Properties predicted by machine learning (not first-principles results)

Calculations on the (10-3) surface of Y2NiPb (space group P21/m) with ML-PBEsol yield a surface formation energy of 1.1 J/m^2.

Calculations on SrLi4YMgP4 (space group R3m) with ML-r2SCAN+rVV10 yield a G-modulus of 42 GPa.

Calculations on the (0001) surface plane of ZnMg<sub>3</sub>Pd<sub>6</sub> (space group R-3m) with an ML model of the study of adsorption in HSE06+D4 (starting from r2SCAN's structures) yield a HSE06+D4 adsorption energy of hydrogen of -0.6 eV.

With ML-r2SCAN, we obtain for amorphous Si64Ta21La15 oxide (remark: a learned potential made the glass) a formation energy per atom of -3.0 eV atom⁻¹.